Estimates for ideal, clean interfaces

## film of B2 ThTe(110) on monoclinic Cu₂SiSe₃(010)
ML-predicted r²SCAN+rVV10 results
remark: this method failed a lab check: work of separation
work of separation: 1.6 J/m²

## Fm-3m VH2(110) on P21/m HfS3(001)
ML-predicted r²SCAN+rVV10 results
remark: this method failed a lab check: work of separation
work of separation: 1.21 J/m²

## film of tetragonal Sr₃Ti₂O₇(001) on trigonal Sm₂O₂S(011̄1)
ML-predicted r²SCAN+rVV10 results
work of separation: 0.97 J/m²

## Pm-3m SmRh(110) on Fd-3m ZrW2(110)
ML-predicted r²SCAN+rVV10 results
work of separation: 3.9 J/m²

## film of delafossite PtCoO₂(011̄2) on orthorhombic Ag₂SeO₄(011)
ML-predicted r²SCAN+rVV10 results
remark: this method failed a lab check: work of separation
work of separation: 1.16 J/m²

## film of hexagonal Ta₃AlC₂(0001) on cubic HoTl(110)
ML-predicted r²SCAN+rVV10 results
work of separation: 3.27 J/m²

## film of orthorhombic La₃TaO₇(100) on monoclinic Sr₂B₂O₅(001)
ML-predicted r²SCAN+rVV10 results
work of separation: 0.97 J/m²

## film of cubic YH₂(110) on hexagonal Re(101̄0)
ML-predicted r²SCAN+rVV10 results
work of separation: 2.51 J/m²

## film of L12 Ni₃Si(110) on β-TeO₃(0001)
ML-predicted r²SCAN+rVV10 results
remark: this method failed a lab check: work of separation
work of separation: 4.35 J/m²

## film of orthorhombic RbO(011) on monoclinic BiVO₄(111̄)
ML-predicted r²SCAN+rVV10 results
work of separation: 0.59 J/m²

## P21/m Pt6Si5(001) on Fm-3m Ni(111)
ML-predicted r²SCAN+rVV10 results
work of separation: 4.16 J/m²

## Pnnm PtGe2(101) on Pbam Y4C5(010)
ML-predicted r²SCAN+rVV10 results
work of separation: 2.48 J/m²

## P63/mmc CuS(0001) on R-3m Sb(0001)
ML-predicted r²SCAN+rVV10 results
work of separation: 0.72 J/m²

## film of cubic TiC(100) on tetragonal KN₃(001)
ML-predicted r²SCAN+rVV10 results
remark: this method failed a lab check: work of separation
work of separation: 0.95 J/m²

## film of rutile-type IrO₂(110) on cubic KCl(110)
ML-predicted r²SCAN+rVV10 results
remark: this method failed a lab check: work of separation
work of separation: 0.86 J/m²

## I-43d Cu15Si4(100) on P42/mnm MgTa2O6(100)
ML-predicted r²SCAN+rVV10 results
remark: this method failed a lab check: work of separation
work of separation: 0.76 J/m²

## film of γ-Ni(100) on tetragonal TiAl₃(001)
ML-predicted r²SCAN+rVV10 results
work of separation: 4.89 J/m²

## film of orthorhombic Pd₃S(001) on orthorhombic Cu₂GeTe₃(010)
ML-predicted r²SCAN+rVV10 results
work of separation: 1.5 J/m²

## film of cubic Mg₃P₂(110) on cubic CsBr(110)
ML-predicted r²SCAN+rVV10 results
work of separation: 0.53 J/m²

## film of hexagonal NbN(101̄2) on tetragonal Cu₂ZnSnSe₄(100)
ML-predicted r²SCAN+rVV10 results
remark: this method failed a lab check: work of separation
work of separation: 2.48 J/m²

## film of tetragonal NbAs(001) on tetragonal Mo₃B₂(100)
ML-predicted r²SCAN+rVV10 results
work of separation: 4.69 J/m²

## Al₂O₃(100) (β-gallia type) covered by Pb(111)
ML-predicted r²SCAN+rVV10 results
remark: this method failed a lab check: a work of adhesion's change between two substrates
work of separation: 0.4 J/m²

## film of B1 LiF(100) on cubic PbSe(110)
ML-predicted r²SCAN+rVV10 results
work of separation: 0.3 J/m²

## film of Pu2C3-type Y₂C₃(100) on tetragonal Ta₂B(001)
ML-predicted r²SCAN+rVV10 results
work of separation: 3.4 J/m²

## Fm-3m Cu(111) on P63/mmc Hf2S(10-10)
ML-predicted r²SCAN+rVV10 results
work of separation: 2.46 J/m²

## film of tetragonal Ni₃P(110) on hexagonal Cr₂AlC(101̄0)
ML-predicted r²SCAN+rVV10 results
work of separation: 2.13 J/m²

## film of hexagonal Mg(101̄1) on rhombohedral KPrO₂(101̄4)
ML-predicted r²SCAN+rVV10 results
remark: this method failed a lab check: work of separation
work of separation: 0.54 J/m²

## film of inverse perovskite Ti₃InN(110) on cubic LuRh₂(110)
ML-predicted r²SCAN+rVV10 results
work of separation: 5.23 J/m²

## film of hexagonal ScB₂(101̄1) on fcc Cu(110)
ML-predicted r²SCAN+rVV10 results
work of separation: 3.11 J/m²

## valentinite-type Sb₂O₃(100) covered by Re(0001)
ML-predicted r²SCAN+rVV10 results
remark: this method failed a lab check: a work of adhesion's change between two substrates
work of separation: 0.7 J/m²

## film of orthorhombic ScGe(111) on CaF2-type NiSi₂(111)
ML-predicted r²SCAN+rVV10 results
work of separation: 2 J/m²

## Immm V3B4(110) on R-3m Sb(0001)
ML-predicted r²SCAN+rVV10 results
work of separation: 1.58 J/m²